Approximate values from a learned model for known or invented materials.

Formula; Functional; Remark; Work of separation [J/m^2]
interface between Co(0001) and rhombohedral perovskite-structured LaAlO3(11−20); ML-r²SCAN+rVV10; this method failed a lab check; 1.40
interface between Ti(0001) and N-terminated ε-Fe2N-structured Ta2N(11−21); ML-r²SCAN+rVV10; this method failed a lab check; 4.81
interface between Al(001) and anti-rutile-structured Ti2N(101); ML-r²SCAN+rVV10; this method failed a lab check; 2.79
Pb(001) on Mo2N(100) (anti-anatase structure); ML-r²SCAN+rVV10; this method failed a lab check; 1.68
interface between Cu(111) and Zr-terminated aluminium diboride-structured ZrB2(0001); ML-r²SCAN+rVV10; this method failed a lab check; 4.09
interface between CuPd(110) and Mg-terminated aluminium diboride-structured MgB2(0001); ML-r²SCAN+rVV10; this method failed a lab check; 3.45
Ag(111) on ZrC(110) (rock salt structure); ML-r²SCAN+rVV10; this method failed a lab check; 2.44
interface between NiAl(110) and FeSi-structured RhSi(110); ML-r²SCAN+rVV10; this method failed a lab check; 2.85
Pt(001) on B-ended NbB2(0001) (aluminium diboride structure); ML-r²SCAN+rVV10; this method failed a lab check; 4.50
interface between Na(110) and wolframite-structured MgWO4(010); ML-r²SCAN+rVV10; this method failed a lab check; 0.57
interface between Co(0001) and scheelite-structured PbWO4(001); ML-r²SCAN+rVV10; this method failed a lab check; 0.88
interface between Ir(111) and K2NiF4-structured Sr2TiO4(001); ML-r²SCAN+rVV10; this method failed a lab check; 1.04
interface between CuZn(110) and fluorite-structured ThO2(111); ML-r²SCAN+rVV10; this method failed a lab check; 0.78
interface between Mo(110) and Hf-terminated aluminium diboride-structured HfB2(0001); ML-r²SCAN+rVV10; this method failed a lab check; 5.07
Li(110) on ZrO2(101) (tetragonal zirconia structure); ML-r²SCAN+rVV10; this method failed a lab check; 1.19
Sc(0001) on ScN(001) (rock salt structure); ML-r²SCAN+rVV10; this method failed a lab check; 1.99
interface between CoAl(110) and anti-CdI2-structured Nb2C(01−12); ML-r²SCAN+rVV10; this method failed a lab check; 3.35
interface between Rh(001) and rock salt-structured TiC(110); ML-r²SCAN+rVV10; this method failed a lab check; 5.43
interface between Al(111) and Mg-terminated cubic perovskite-structured KMgF3(001); ML-r²SCAN+rVV10; this method failed a lab check; 0.37
interface between Bi(0001) and B-terminated aluminium diboride-structured TiB2(0001); ML-r²SCAN+rVV10; this method failed a lab check; 1.45
interface between Ni(001) and ζ-Fe2N-structured V2C(110); ML-r²SCAN+rVV10; this method failed a lab check; 4.64
interface between CuZn(110) and rock salt-structured NaF(110); ML-r²SCAN+rVV10; this method failed a lab check; 0.55
Re(0001) on LiYF4(101) (scheelite structure); ML-r²SCAN+rVV10; this method failed a lab check; 0.54
interface between Al3Sc(111) and MnP-structured NiGe(011); ML-r²SCAN+rVV10; this method failed a lab check; 2.26